ML estimates for materials that may not exist (not simulated directly):

Within ML-r2SCAN+rVV10, Ba2La2V2O (I4/mmm) is found to have an rms electron group velocity at EF of 2.4 ×10⁵ m/s. Al2ZnGa3Pd6 intermetallic (I2_12_12_1) was studied in ML-DFT-r2SCAN, where its density of electronic states at εF equals 0.31 per eV per atom.